According to ML-r2SCAN+U shifted to the HSE06 gap, Sr<sub>4</sub>FeTa<sub>10</sub>O<sub>30</sub> (Imm2) has a birefringence at 589 nm of 0.060.
At the ML-r²SCAN level, Y<sub>5</sub>CoPdRh (P6<sub>3</sub>/mcm) shows a resistivity times mean free path along worst axis of 36.7 ×10⁻¹⁶ Ω m².
According to ML-r²SCAN, B<sub>2</sub>AlN<sub>3</sub> (Immm) has a net magnetic moment of 0.000 μB/atom.
At the ML-r²SCAN level, Er<sub>2</sub>CuRu<sub>3</sub> (R-3m) shows a lowest plasma frequency of 3.39 eV.